Within ML-r2SCAN with HSE06's shift, a-SiYBON (26.5 at.% Si, 12.9 at.% Y, 2.1 at.% B, 24.6 at.% O and 33.9 at.% N) (remark: a learned potential made the glass; this method failed a lab check) is found to have an estimated Tauc optical gap of 4.40 eV.